Estimates for ideal, clean interfaces

tetragonal Zr5Te4(110)/tetragonal Hf3Te2(001); estimated r2SCAN+rVV10; work per unit area to separate the interface into two free surfaces 0.65 J/m^2
hexagonal molybdenum mononitride (10-11)/hexagonal silicon nitride (10-10); estimated r2SCAN+rVV10 (remark: this method failed a lab check: work of separation); work per unit area to separate the interface into two free surfaces 3.8 J/m^2
WC-type molybdenum phosphide (10-10)/cubic zirconium nitride (100); estimated r2SCAN+rVV10; work per unit area to separate the interface into two free surfaces 2.98 J/m^2
hexagonal LaZn5(11-21)/orthorhombic ditungsten carbide (111); estimated r2SCAN+rVV10; work per unit area to separate the interface into two free surfaces 3.4 J/m^2
P42/mnm GeO2(101) on P4bm Ba2TiSi2O8(100); estimated r2SCAN+rVV10; work per unit area to separate the interface into two free surfaces 1.12 J/m^2
orthorhombic cobalt digermanide (201)/cubic LaPt2(110); estimated r2SCAN+rVV10; work per unit area to separate the interface into two free surfaces 2.71 J/m^2
cubic TiRu(110)/hexagonal tungsten carbide (10-10); estimated r2SCAN+rVV10; work per unit area to separate the interface into two free surfaces 5.37 J/m^2
Pnma LaYO3(100) on Cmc21 BaZnF4(010); estimated r2SCAN+rVV10; work per unit area to separate the interface into two free surfaces 0.96 J/m^2
cubic PdCu3(111)/γ′-Cu3Al(100); estimated r2SCAN+rVV10; work per unit area to separate the interface into two free surfaces 3.74 J/m^2
orthorhombic Ir2Si(010)/hexagonal titanium monoselenide (10-10); estimated r2SCAN+rVV10; work per unit area to separate the interface into two free surfaces 2.27 J/m^2
Pbcn Mo2C(010) on I4/mmm Ba2ZrO4(110); estimated r2SCAN+rVV10 (remark: this method failed a lab check: work of separation); work per unit area to separate the interface into two free surfaces 1.85 J/m^2
orthorhombic IrGe(001)/titanium dioxide (101) [I4_1/amd]; estimated r2SCAN+rVV10 (remark: this method failed a lab check: work of separation); work per unit area to separate the interface into two free surfaces 0.85 J/m^2
orthorhombic dicobalt silicide (001)/hexagonal potassium bismuthide (10-11); estimated r2SCAN+rVV10 (remark: this method failed a lab check: work of separation); work per unit area to separate the interface into two free surfaces 1.3 J/m^2
hexagonal niobium nitride (10-10)/titanium disilicide (111) [Fddd]; estimated r2SCAN+rVV10; work per unit area to separate the interface into two free surfaces 1.65 J/m^2
orthorhombic disilicon dinitride oxide (010)/orthorhombic magnesium tetraboride (100); estimated r2SCAN+rVV10; work per unit area to separate the interface into two free surfaces 1.59 J/m^2
B-terminated magnesium diboride (0001) (aluminium diboride structure)–cerium(001) interface; estimated r2SCAN+rVV10 (remark: this method has passed no lab check, and failed one on pairs that react); reversible work per unit area to separate the interface into two free surfaces 5.12 J/m^2
hexagonal gallium(II) sulfide (0001)/rhombohedral chromium triiodide (0001); estimated r2SCAN+rVV10; work per unit area to separate the interface into two free surfaces 0.21 J/m^2
orthorhombic magnesium dititanate (110)/monoclinic yttrium tantalate (001); estimated r2SCAN+rVV10; work per unit area to separate the interface into two free surfaces 1.34 J/m^2
R-3m Bi4Se3(0001) on I4/mmm Bi2O2Se(103); estimated r2SCAN+rVV10 (remark: this method failed a lab check: work of separation); work per unit area to separate the interface into two free surfaces 0.43 J/m^2
orthorhombic chrome carbide (001)/orthorhombic ditungsten carbide (010); estimated r2SCAN+rVV10; work per unit area to separate the interface into two free surfaces 5.38 J/m^2
Ti-terminated titanium silicon carbide (0001) (312 MAX structure)–titanium(0001) interface; estimated r2SCAN+rVV10 (remark: this method has passed no lab check, and failed one on pairs that react); reversible work per unit area to separate the interface into two free surfaces 4.12 J/m^2
C40 niobium digermanide (10-11)/orthorhombic SrCaGe(001); estimated r2SCAN+rVV10 (remark: this method failed a lab check: work of separation); work per unit area to separate the interface into two free surfaces 1.7 J/m^2
cubic MgPd(100)/cubic barium magnesium tungstate (100); estimated r2SCAN+rVV10 (remark: this method failed a lab check: work of separation); work per unit area to separate the interface into two free surfaces 1.28 J/m^2
P4/mmm NbIr(101) on Fdd2 PtF4(010); estimated r2SCAN+rVV10 (remark: this method failed a lab check: work of separation); work per unit area to separate the interface into two free surfaces 5.01 J/m^2